# A fitted model's guesses for possibly hypothetical materials

[ML-DFT-r2SCAN] AgZnAsS4 in Pna2_1: phonon free energy at 50 K = 36.9 meV/atom
[ML-r²SCAN+rVV10] antimony trisulfide (Sb2S3) in Pnma: phonon free energy at 50 K = 31.0 meV/atom
[ML-DFT-r2SCAN] NaY2OF5 in I-4m2: phonon free energy at 50 K = 49.8 meV/atom
[ML-r²SCAN+rVV10] PbP2S6 in Fdd2: phonon free energy at 50 K = 46.0 meV/atom